Estimates from a network trained on simulations for materials that may not exist (not first-principles results).

rhombohedral Sc16Ge15RuO56 in R-3m, rhombohedral, T/K = 300 / ML-DFT-r2SCAN / κ_lat without phonon-isotope scattering 6 W/m-K
tetragonal Cs6Pu3At2Br9 in I-4m2, tetragonal / ML-DFT-HSE06 / estimated electronic band gap 0.3 eV
HfSe3(001) covered by Ca(110) / ML-r²SCAN+rVV10 with HSE06 band edges (remark: this method failed a lab check) / electron barrier height -0.1 eV
monoclinic Sr10Ag2Sn5Pd3 in P21/m, monoclinic / ML-DFT-r2SCAN / shear modulus 18 GPa
rhombohedral Ti3ON in R-3, rhombohedral, (01-15) face / ML-DFT-r2SCAN / surface energy per unit area 2.1 J/m²
triclinic K2Be(NH2)4 in P-1, triclinic, (101) face / ML-r²SCAN+rVV10 / surface energy per unit area 0.2 J/m²
tetragonal ordered CdGe0.5Si0.5P2 in I-4, tetragonal, Li dopant on a Cd site, defect formation energy minimized over growth conditions / ML-r²SCAN with HSE06 band edges (remark: further charges may be stable) / ΔH_f (E_F = E_VBM + E_g/2) 0.2 eV
Nb0.9Al0.1O2.4/single-layer WSe2 interface / ML-r²SCAN with hybrid band edges (remark: a learned potential made the glass; this method failed a lab check) / electron tunneling barrier -0.5 eV
Sr0.5Pb0.5Zr0.5Hf0.5O3/NaSbO3 heterojunction on a (001) SrTiO3 substrate / an ML model of a dielectric-dependent hybrid + SOC (remark: this method failed a lab check) / ΔE_c (NaSbO3 relative to Sr0.5Pb0.5Zr0.5Hf0.5O3) -2.4 eV
cubic KZrMnH6 in F-43m, cubic / ML-DFT-r2SCAN / heat of formation -0.3 eV per atom
triclinic Lu3Y5O12 in P1, triclinic / ML-PBE0 / ε_∞ 3.5
tetragonal Pr2Mg5Ni4 in I4/mmm, tetragonal / ML-DFT-r2SCAN / compression modulus 63 GPa
Nb3W2SiB2 in Fmm2, neutral W vacancy, W-rich / ML-DFT-r2SCAN / defect formation energy 2.7 eV
orthorhombic K3PaTe4 in Cmmm, orthorhombic / ML-r²SCAN+rVV10 / hole mass 1.3 mₑ
amorphous Al51Cu35Mo7Ta7 / ML-DFT-r2SCAN (remark: a learned potential made the glass; the modulus is about 15% above a fully relaxed glass's) / E 127 GPa
amorphous B36Ni7Pt31Si26 / ML-DFT-r2SCAN (remark: a learned potential made the glass; the modulus is about 15% above a fully relaxed glass's) / E 123 GPa
rhombohedral MgZn3Si3As6S in R3, rhombohedral, (0001) face / ML-DFT-r2SCAN / surface energy per unit area 0.7 J/m²
RaS2O6 in Cmcm / ML-DFT-r2SCAN / average LTC at 300 K excluding isotope scattering, from r2SCAN Boltzmann transport calculations 1.0 W/m-K
amorphous Ti0.66Nb0.34O2.17 / ML-r²SCAN+rVV10 (remark: a learned potential made the glass) / density 4.2 g/cm³
Cu5Pd6 in I-42d, (101) surface / ML-RPBE / work function 4.7 eV
tetragonal Sr3Li3Al13CuRu8 in P422, tetragonal, (110) face / ML-DFT-r2SCAN / work function 3.5 eV
rhombohedral Cu3Zn3Sn2 in R3m, rhombohedral, (0001) face / ML-DFT-r2SCAN / surface energy per unit area 0.5 J/m²
monoclinic KCe(NH2)4 in C2/c, monoclinic / ML-DFT-r2SCAN / average LTC at 300 K excluding isotope scattering, from r2SCAN Boltzmann transport calculations 1.8 W/m-K
cubic CsK2Sb, Te dopant on a Sb site / ML-r²SCAN+rVV10 with HSE06 band edges (remark: further charges may be stable) / ε(0/+) − E_v 1.8 eV